Estimated by a model fitted to DFT

[ML-r2SCAN+rVV10] platinum (111) on a gallium phosphide (110) substrate (remark: this method failed a lab check: work of separation): ideal work of separation (W_sep) = 2.6 J/m^2
[ML-r2SCAN+rVV10] palladium diantimonide (111) on a cobalt distannide (110) substrate: ideal work of separation (W_sep) = 2.2 J/m^2